ML-DFT (r2SCAN) predicts that Ba4Sr5Ca2Ge2Pt4 (Cm) has a formation energy of -0.67 eV/atom.

an ML model of the study of adsorption in HSE06 (starting from r2SCAN's structures) gives the (2 1 3) surface plane of LiMn<sub>3</sub>O<sub>6</sub> (lithium manganese oxide) (I4<sub>1</sub>/amd, tetragonal) an adsorption energy of OH by HSE06 of 0.78 eV.

ML-HSE06 + SOC gives the interface of In<sub>x</sub>Ga<sub>1−x</sub>As (x = 0.9375) with InP on GaAs(001) (remark: this method failed a lab check) a hole barrier from the first layer into the second of 0.62 eV.

ML-HSE06 + SOC predicts that the interface of GaAs<sub>1−x</sub>P<sub>x</sub> (x = 0.0625) with ZnSe on GaAs(001) (remark: this method failed a lab check) has a hole barrier from the first layer into the second of 0.88 eV.